Read every value below as a machine-learned estimate of what the stated method would give, not as a calculation or measurement. Some random noise has been added.

Using estimated DFT-r2SCAN, we find that the solute segregation energy (energy with the dopant at its preferred interface site less that with it in the semiconductor) for a single Bi atom replacing Si at the Si(111) face beneath a layer of BaGe (relaxed from COD 2311050) (remark: an idealized interface) is -1.5 eV.
For As_S-Cl_S in 2H-tungsten disulfide, estimated DFT-HSE06 gives the E_bind for neutral defects (positive = bound) as 1.4 eV.
For Cr in an interstitial position paired with Sc in an interstitial position (Cr_i–Sc_i) in rutile titanium(IV) oxide, the binding energy for neutral pair from neutral constituents (positive = bound) expected from estimated DFT-HSE06 is about -0.3 eV.
In this work, the energy of segregation (dopant at the optimal interface site minus dopant in the semiconductor) for the NiGe/Si(110) heterointerface hosting one Hf atom in an interstitial position (remark: an idealized interface) at the estimated DFT-r2SCAN level is about -2.7 eV.
The estimated r²SCAN+rVV10 prediction for the separation energy per unit area (after relaxation, impurity kept on the side that minimizes the energy) of the Pd(111)/IrO2(110) interface with F at 12.5 atoms per nm² (remark: this method has passed no lab check, and failed one on pairs that react) is about 1.88 J/m².
In estimated DFT-HSE06, the trapping energy (energy released when the neutral cluster binds one more neutral interstitial) associated with one Ag atom in an interstitial position bound to a vacancy whose nearest neighbours include two As in Si is 4.18 eV.
Applied to P on Se's site next to Zr on Zn's site in zinc-blende ZnSe (F-43m), estimated DFT-HSE06 gives the binding energy (positive means attraction) for neutral defects as 3.2 eV.
Applied to a Pd interstitial complexed with a Li dopant on a Cu site (Pd_{i}–Li_{Cu}) in cuprite Cu2O, estimated DFT-HSE06 gives the E_bind for neutral pair from neutral constituents (energy released on pairing) as 0.8 eV.
Property: film-substrate work of separation (including relaxation, with the impurity remaining on the surface where it is more stable); system: PtCoO2(11-20) covered first with a sheet density of 1.2e15 H atoms per cm² and then with Rh(111) (remark: this method has passed no lab check, and failed one on pairs that react); estimated r²SCAN+rVV10 value: 1.8 J/m².
As for the Bi(0001)-on-MoN-terminated MoN(11-20) interface carrying N at 11.6 atoms per nm² (remark: not checked against measurements), the relaxed work of separation (cost per unit area of detaching the film, with the impurity on the more favourable face) with estimated DFT-r2SCAN comes out at about 0.3 J/m².
This section concerns substitutional Be located at the Ge(100)/RhSi boundary (remark: an idealized interface), whose minimum segregation energy (interface minus semiconductor interior, at the most favourable site) in estimated DFT-r2SCAN is -1.1 eV.
Within estimated DFT-r2SCAN, the work of separation (relaxed separated slabs minus the joined interface, per unit area, with the impurity on its preferred side) for the Ga(010)/Sr-terminated SrVO3(001) boundary decorated with 6.9 atoms of H per square nanometre (remark: not checked against measurements) comes to about 0.5 J/m².
